Machine-learning estimates, not calculations

[surrogate r2SCAN+rVV10] Tc (0001) on orthorhombic SrZrO₃ (001) (remark: this method failed a lab check: work of separation): work of separation = 1.84 J/m²